# Learned estimates of DFT results for real and hypothetical materials (not simulated directly)

orthorhombic intermetallic Ca6Cu5 (011) [Immm, No. 71] was studied in ML-DFT (r2SCAN), where its work function equals 2.7 eV. The (11-24) surface plane of hexagonal lithium zinc silicide (LiZnSi) [P-6m2, No. 187] was studied in ML-DFT (r2SCAN), where its work function equals 3.8 eV. Within ML-DFT (r2SCAN), tetragonal intermetallic LaSc7Ru64 (001) [I-42m, No. 121] is found to have a work function of 3.5 eV. orthorhombic iron monoantimonide (101) [Pnma, No. 62] was studied in ML-DFT (r2SCAN), where its work function equals 4.6 eV.